Formula	Space group	Case	Theory	Impurity solution energy relative to its pure element [eV]
ω-Hf	-	Sn in dilute solid solution	ML-DFT-r2SCAN	-0.7
Pt	Fm-3m	dilute Au solute	ML-DFT-r2SCAN	0.2